Estimated by a model fitted to DFT

Calculations on substitutional Y on the Be sublattice next to a Zr atom occupying a Be site in wurtzite BeO with ML-predicted HSE06 yield a pair binding energy (Y_Be(-1) + Zr_Be(0) → Y_Be–Zr_Be(-1)) of 2.3 eV.
With surrogate HSE06, we obtain for Sn occupying one In site directly beside the Nb-on-Ga substitution in InGaZnO4 (P2/m) (an ordered alloy) a E_B (neutral) of -0.52 eV.
Calculations on the Ga-on-Zr substitution and Re substituting for Zr on neighbouring sites in monoclinic ZrO2 with surrogate HSE06 yield a binding energy for Ga_Zr(-1) + Re_Zr(+1) → Ga_Zr–Re_Zr(0) of 0.37 eV.
Calculations on the Ga_Mo-Nb_Mo complex in 2H-MoS2 (P63/mmc) with surrogate HSE06 yield a binding energy (positive if they attract) (Ga_Mo(-1) + Nb_Mo(-1) → Ga_Mo–Nb_Mo(-2)) of -0.46 eV.
Calculations on tantalum replacing a zinc atom beside aluminum on the zinc site in sphalerite ZnSe with estimated HSE06 yield a reaction energy gain for Al_Zn(+1) + Ta_Zn(0) → Al_Zn–Ta_Zn(+1) of 0.12 eV.
With estimated HSE06, we obtain for P on the Si site beside Ag on the Si site in silicon a fixed-charge binding energy for Ag_Si(-2) + P_Si(+1) → Ag_Si–P_Si(-1) of 1.43 eV.
With ML-estimated HSE06, we obtain for a complex of Cl in place of one C atom and a Cl_C substitution in 4H-SiC a binding energy (positive if they attract) (Cl_C(+1) + Cl_C(+2) → Cl_C–Cl_C(+3)) of 0.07 eV.
Calculations on a nearest-neighbor pair of Zn in place of one Al atom and La replacing an Al atom in wurtzite AlN with ML-predicted HSE06 yield a reaction energy gain for La_Al(+1) + Zn_Al(0) → La_Al–Zn_Al(+1) of 0.49 eV.
With ML-HSE06, we obtain for the nearest-neighbour pair of the Ga-on-B substitution and the Sr_B substitutional defect in cubic BAs (F-43m) a stabilization energy of the pair in Ga_B(0) + Sr_B(0) → Ga_B–Sr_B(0) of 0.11 eV.
Calculations on Be on In's site next to Cl on O's site in cubic In2O3 with surrogate HSE06 yield a binding energy (positive if they attract) (Fermi level at the conduction band's bottom) of 1.37 eV.
Calculations on a nearest-neighbor pair of a C interstitial and a Sb atom occupying a Ce site in cubic CeO2 with ML-estimated HSE06 yield a charge-conserving binding energy for Sb_Ce(-1) + C_i(-2) → Sb_Ce–C_i(-3) of 0.72 eV.
With ML-estimated HSE06, we obtain for a nearest-neighbor pair of substitutional Cl on the O sublattice and substitutional Cd on the Al sublattice in θ-Al2O3 a binding energy (positive if they attract) (Cd_Al(0) + Cl_O(+1) → Cd_Al–Cl_O(+1)) of 0.56 eV.